However they are worded, all statements below give machine-learned estimates of the named method's results, not calculations or measurements. Some random noise has been added.

The ML-estimated HSE06 value of the capture energy (drop in energy on adding one neutral interstitial to the neutral cluster) for an extra O atom between lattice sites attached to a single Al3V defect in Ge (Fd-3m) is 4.77 eV.
Our ML-estimated r2SCAN estimate of the energy of segregation (dopant at the optimal interface site minus dopant in the semiconductor) for Sb on the Ge sublattice at an interface site in the Ta/Ge(001) stack (remark: an idealized interface) is about -1.0 eV.
The entry for Al(111) in contact with tetragonal zirconia-type HfO2(001) across an interface containing 6.3 O atoms per square nanometre (remark: not checked against measurements) records the ML-estimated r2SCAN work of adhesion (energy per area to part the interface into relaxed surfaces, leaving the impurity where the energy is lower) as 1.0 J/m2.
In the ML-estimated HSE06 description of a vacant O site paired with W at an interstitial site at nearest-neighbour distance in HfZrO4 (remark: all defects neutral), the pairwise binding energy is 1.6 eV.
The solute segregation energy (energy with the dopant at its preferred interface site less that with it in the semiconductor) obtained with ML-estimated r2SCAN for In at a site normally held by Si at the interface that Si(001) forms with amorphous Al2Mg2O5 (remark: an idealized interface; a learned potential made the glass) is -0.72 eV.
The ML-estimated HSE06 value of the defect-pair binding energy for O at an interstitial site taken up by the In vacancy in InGaAs2 (P-4m2) (remark: all defects neutral) is 1.2 eV.
Estimated minimum segregation energy (interface minus semiconductor interior, at the most favourable site) for an extra N atom between lattice sites at the amorphous Si0.7Ge0.3O2/Si(001) interface (remark: an idealized interface; a learned potential made the glass) (ML-estimated r2SCAN): -4.0 eV.
Evaluating the relaxed work of adhesion for Ag(001)/Ti-ended Mn5Si3-type Ti5Si3(0001) with F at 13.6 atoms per nm² between film and substrate (remark: this method has passed no lab check, and failed one on pairs that react) with ML-estimated r2SCAN+rVV10 gives 0.76 J/m2.
ML-estimated r2SCAN predicts the relaxed separation work (lower of the values for leaving the impurity on the film or on the substrate) for an overlayer of RuAl(110) on Hf-ended orthorhombic perovskite-type SrHfO3(101) with N at a dose of 1.3e15 cm^-2 at the buried interface (remark: not checked against measurements) to be 0.43 J/m².
ML-estimated HSE06 puts the neutral complex binding energy for Mn on the Ge sublattice as a nearest neighbour of an extra C atom between lattice sites in Ge (Fd-3m) at about 3.01 eV.
The ML-estimated r2SCAN dopant segregation energy (best interface site relative to the semiconductor interior, negative if the interface is preferred) for an extra Au atom between lattice sites placed at the NbS-on-Si(001) interface (remark: an idealized interface) is -2.1 eV.
For the pairing energy (isolated neutral defects minus neutral pair, positive if bound) for H on the O sublattice adjacent to substitutional Br on the O site in β-Ga2O3, the ML-estimated HSE06 value is 1.3 eV.
If ML-estimated r2SCAN+rVV10 is used for Ni(111) on β-silicon nitride-type Si3N4(0001) with 12.0 P atoms per square nanometre trapped beneath the film (remark: this method failed its lab check), the resulting relaxed film-substrate work of separation is 1.7 J/m².
Using ML-estimated r2SCAN+rVV10, we find that the relaxed work of separation (cost per unit area of detaching the film, with the impurity on the more favourable face) for TiN(001)/Ta3N5(110) (pseudobrookite structure) with 11.6 atoms of Cr per square nanometre between film and substrate (remark: this method failed its lab check) is about 2.8 J/m².
For the 1NN complex of substitutional Sn on the W site with an added vanadium atom on top of the layer in monolayer WSe2, ML-estimated HSE06 gives the binding energy (separated minus paired, all defects neutral) as 3.0 eV.
ML-estimated HSE06 neutral-pair binding energy for Fe at a site normally held by Si in the first coordination shell of Se substituting for Si in Si (Fd-3m): 1.8 eV.
ML-estimated r2SCAN puts the bulk-to-interface segregation energy for Cr3Si on Si(110) with one vanadium atom in an interstitial position at the interface (remark: an idealized interface) at -2.4 eV.
At the ML-estimated r2SCAN level, the segregation energy (energy change on moving the dopant from inside the semiconductor to its most stable interface site) for an interstitial Ti atom at the interface of Ge(110) with an overlayer of Ni3Si (remark: an idealized interface) is -2.5 eV.
